{"formula": "SrCa3Zn8O16", "sg": "Pmm2", "xc": "ML-r²SCAN", "estimated band gap [eV]": 1.12}
{"formula": "intermetallic TcCo2In8", "sg": "Cmmm, #65", "xc": "ML-r²SCAN", "estimated band gap [eV]": 0.00}
{"formula": "BrClF2Sr2", "sg": "P4mm, #99", "xc": "ML-r2SCAN+rVV10", "estimated band gap [eV]": 5.98}
{"formula": "intermetallic Ni6ZnAl", "sg": "P-6m2, #187", "xc": "ML-GGA-PBEsol", "estimated band gap [eV]": 0.00}
{"formula": "AgMn2InSe4", "sg": "Cm", "xc": "ML-TASK", "estimated band gap [eV]": 1.22}
{"formula": "intermetallic MnIr3Rh6", "sg": "P2_1/m, #11", "xc": "ML-r²SCAN", "estimated band gap [eV]": 0.00}
{"formula": "aluminum molybdenum oxide (Al2MoO6)", "sg": "P-31m, #162", "xc": "ML-r²SCAN", "estimated band gap [eV]": 1.87}
{"formula": "calcium cadmium oxide (Ca11CdO12)", "sg": "P4/mmm, #123", "xc": "ML-r²SCAN", "estimated band gap [eV]": 3.30}
{"formula": "strontium bismuth oxide (Sr3BiO5)", "sg": "P2_1/c, #14", "xc": "ML-r²SCAN", "estimated band gap [eV]": 0.52}
{"formula": "CrO18Ti4V6Y2", "sg": "P2_1/c, #14", "xc": "ML-r2SCAN+U", "estimated band gap [eV]": 0.76}
{"formula": "potassium rubidium cadmium arsenide (KRbCd5As4)", "sg": "P-1, #2", "xc": "ML-r²SCAN", "estimated band gap [eV]": 0.20}
{"formula": "intermetallic Sc5AuIn4", "sg": "P4/mmm, #123", "xc": "ML-r²SCAN", "estimated band gap [eV]": 0.00}
{"formula": "Br5ClNa5S5Sb", "sg": "Cc, #9", "xc": "ML-r2SCAN+rVV10", "estimated band gap [eV]": 2.23}
{"formula": "Ag4BIn5O11", "sg": "Pm, #6", "xc": "ML-r²SCAN", "estimated band gap [eV]": 0.62}
{"formula": "Y3PtO7", "sg": "Cmcm", "xc": "ML-r²SCAN", "estimated band gap [eV]": 0.00}
{"formula": "BaCr2Sb9Te22Y3", "sg": "C2/c, #15", "xc": "ML-r²SCAN", "estimated band gap [eV]": 0.41}